Neural-network predictions:

ML-GW (G0W0@r²SCAN) predicts that La2Sr2SiO7 (space group P21, no. 4) has a predicted bandgap of 6.60 eV.